Q: What does ML-r2SCAN+rVV10 give for the (100) facet of Cs₉SnSb₆Au₉ (No. 43)?
A: The surface formation energy is 0.30 J m⁻².

Q: What does ML-r2SCAN+rVV10 give for the (0001) facet of LiSc₃S₄ (No. 166)?
A: The surface formation energy is 0.67 J m⁻².

Task: estimate the ML-r2SCAN+rVV10 result for the (001) facet of La₄NiS₇ (No. 12).
Answer: surface formation energy 0.64 J m⁻²

Q: What does ML-r²SCAN give for the (103) facet of AcRuSi₃ (No. 107)?
A: The surface formation energy is 1.31 J m⁻².

Task: estimate the ML-r²SCAN result for the (112̄1) facet of Sc₆Al₂N (No. 189).
Answer: surface formation energy 1.41 J m⁻²

Task: estimate the ML-r²SCAN result for the (01-1) surface of W13Ge2 (P-1).
Answer: surface formation energy 2.86 J m⁻²

Task: estimate the ML-r2SCAN+rVV10 result for the (100) facet of Ti₅NbBi₂ (No. 139).
Answer: surface formation energy 1.61 J m⁻²

Task: estimate the ML-r²SCAN result for the (110) facet of PdGeRuO₆ (No. 102).
Answer: surface formation energy 1.15 J m⁻²